Machine-learning estimates, not calculations

- α-quartz SiO2 (P3221), complex of sodium replacing a silicon atom and sulfur on the oxygen site: estimated HSE06 binding energy (positive if they attract) (between neutral defects) 4.66 eV